Estimated by a model fitted to DFT

Compound & Space group & System & Functional & Migration barrier [eV] \\
\hline
SiC & F-43m & Ca migration by the interstitial mechanism, 3C, charge +2 & estimated HSE & 2.07 \\